A fitted model's guesses

Task: estimate the ML-r2SCAN result for a (30-1) slab of USnTe4 in P2/m.
Answer: ΔE_OOH* (r2SCAN) 3.69 eV

Q: What does ML-r²SCAN+rVV10 give for melt-quenched amorphous Zr–Ta–Sr–Ti–O (16.1 at.% Zr, 11.6 at.% Ta, 2.3 at.% Sr, 2.3 at.% Ti and 67.8 at.% O) (remark: a learned potential made the glass)?
A: The energy of formation is -3.39 eV per atom.